# Values estimated by a neural network for possibly hypothetical materials (not simulated directly)

the trigonal praseodymium oxyselenide(01-11) surface (space group P-3m1) was studied in ML-r²SCAN, where its surface energy σ equals 0.65 J/m2.
Within ML-HSE06, trigonal Mg6N3HI2 (space group P-3m1) is found to have an estimated energy band gap of 2.93 eV.
tetragonal Mg2Cd (space group I4/mmm) was studied in ML-r²SCAN, where its E_form equals -0.07 eV/atom.
amorphous silicon tantalum yttrium oxynitride (Ta/(Si+Ta+Y) = 0.37, Y/(Si+Ta+Y) = 0.05, N/(N+O) = 0.06) was studied in ML-HSE06 (remark: a learned potential made the glass), where its estimated band gap including tail states equals 4.37 eV.
Within ML-HSE06, trigonal Ba2MgCdSi2S8 (space group P31c) is found to have an estimated energy band gap of 3.57 eV.
TiSe2 in bilayer form was studied in ML-r2SCAN+rVV10 (remark: this method failed a lab check), where its separation energy per unit area equals 0.329 J/m2.
Within ML-r2SCAN+rVV10, Cmcm TiSi2(010) on Pbam Pb3O4(100) (remark: this method failed a lab check) is found to have a work of separation per unit area of 2.90 J/m2.
A Sc antisite on the Te site in tetragonal CuScTe2 (space group I-42d) (in the growth that favours it most) was studied in ML-r2SCAN+rVV10 with HSE06 band edges (remark: further charges may be stable), where its formation energy (E_F = E_g/2) equals 4.38 eV.
amorphous Ti0.67Ta0.33O2.165 was studied in ML-r2SCAN with HSE06's shift (remark: a learned potential made the glass; this method failed a lab check), where its estimated optical band gap E_g from the Tauc plot equals 4.14 eV.
Within ML-r²SCAN, tetragonal RbSrCl2F (space group I4/mcm) is found to have an effective mass (holes) of 4.5 m₀.
Within ML-r2SCAN+rVV10 with HSE06 band edges, Ar(110) on a BaCO3(100) substrate is found to have a VBO (film relative to the substrate) of -4.31 eV.
amorphous Sb0.55Se0.45 was studied in ML-r2SCAN with HSE06's shift (remark: a learned potential made the glass; this method failed a lab check), where its estimated optical band gap E_g from the Tauc plot equals 0.68 eV.